Calculated results with some random noise added

crystal, symmetry, system, method, remark, result
monoclinic ZrO2, "P2_1/c, #14", Ti_{Zr}-C_{O} pair, approximate HSE06, the host may rearrange around C_O–Ti_Zr(+6); C_O–Ti_Zr(+6) may not be converged, transition level above valence band (+6/+4) 1.85 eV
monoclinic HfO2, P21/c, Al on Hf's site next to Si on Hf's site, approximate HSE06, some electrons of Al_Hf–Si_Hf(-3) may be the host's own, transition level above valence band (-1/-3) 5.8 eV
α-Al2O3, R-3c, Cl on O's site next to Si on Al's site, approximate HSE06, Cl_O–Si_Al(-2) has rearranged away from the named sites; the host may rearrange around Cl_O–Si_Al(-2), transition level above valence band (-1/-2) 7.52 eV
cubic diamond (C), -, point defect O_{C}, approximate HSE06, -, transition level above valence band (-1/-2) 4.8 eV
h-BN, -, C_{N}-B_{N} pair, approximate HSE06, B_N–C_N(+3) may not be converged, transition level above valence band (+3/+1) 0.05 eV
zincblende AlAs, -, Be_{Al}-Be_{Al} pair, approximate HSE06, -, transition level above valence band (-1/-2) 0.2 eV
diamond-cubic Ge, -, V_{Ge}-As_{Ge} pair, approximate HSE06, -, transition level above valence band (0/-1) 0.05 eV
rocksalt MgO, -, V_{Mg}-Sc_{Mg} pair, approximate HSE06, -, transition level above valence band (+2/+1) -0.37 eV
cubic In2O3, -, N_{O}-Ga_{In} pair, approximate HSE06, -, transition level above valence band (+2/+1) 1.83 eV
cubic Sc2O3, Ia-3, Sc vacancy, approximate HSE06, the host may rearrange around v_Sc(+2); the host may rearrange around v_Sc(+1); a lower state of v_Sc(+2) may be missing, transition level above valence band (+2/+1) 0.95 eV
hexagonal La2O3, "P-3m1, #164", Hf_{La}-F_{O} pair, approximate HSE06, -, transition level above valence band (+1/-1) 5.59 eV
4H-SiC, P63mc, Ga on Si's site next to Ga on Si's site, approximate HSE06, -, transition level above valence band (0/-1) 0.24 eV
alpha-quartz SiO2, "P3_221, #154", Mg_{Si}-C_{O} pair, approximate HSE06, C_O–Mg_Si(-3) may not be converged; C_O–Mg_Si(-4) may not be converged, transition level above valence band (-3/-4) 7.55 eV
beta-Ga2O3, C2/m, Mg on Ga's site next to Zn on Ga's site, approximate HSE06, the host may rearrange around Mg_Ga–Zn_Ga(+1), transition level above valence band (+1/0) 0.53 eV
wurtzite AlN, -, point defect Hf_{Al}, approximate HSE06, -, transition level above valence band (+1/0) 4.32 eV
rhombohedral LaAlO3, -, V_{La}-Si_{Al} pair, approximate HSE06, the host may rearrange around Si_Al–v_La(+2); a lower state of Si_Al–v_La(+2) may be missing; the host may rearrange around Si_Al–v_La(+1), transition level above valence band (+2/+1) 0.49 eV
cubic Y2O3, "Ia-3, #206", Si_{Y}-Al_{Y} pair, approximate HSE06, -, transition level above valence band (+2/+1) 1.63 eV
zincblende CdTe, "F-43m, #216", V_{Cd}-V_{Cd} pair, approximate HSE06, v_Cd–v_Cd(0) can rearrange into a lower defect; the host may rearrange around v_Cd–v_Cd(0); v_Cd–v_Cd can rearrange into a lower defect, transition level above valence band (0/-2) 0.78 eV
HfZrO4, Pc, "Mg on Hf's site next to Mg on Hf's site, an ordered alloy", approximate HSE06, the host may rearrange around Mg_Hf–Mg_Hf(-2); Mg_Hf–Mg_Hf(-4) can rearrange into a lower defect; Mg_Hf–Mg_Hf(-4) may not be converged, transition level above valence band (-2/-4) 1.58 eV
β-Si3N4, P63/m, Hf on Si's site next to Mg on Si's site, approximate HSE06, -, transition level above valence band (-1/-2) 2.27 eV
diamond cubic Si, Fd-3m, Al on Si's site next to Pt on Si's site, approximate HSE06, -, transition level above valence band (0/-1) -0.02 eV
wurtzite GaN, -, S_{N}-Ca_{Ga} pair, approximate HSE06, -, transition level above valence band (+1/0) 0.28 eV
tetragonal rutile SnO2, -, Ga_{Sn}-Ga_{Sn} pair, approximate HSE06, -, transition level above valence band (0/-1) 0.48 eV
tungstenite (WS2), "P6_3/mmc, #194", H_{i}-Cl_{S} pair, approximate HSE06, -, transition level above valence band (+2/0) 0.08 eV